Properties predicted by machine learning (not calculations)

With ML-r²SCAN, we obtain for the (110) surface of HfRe in Pm-3m a work function of 4.6 eV.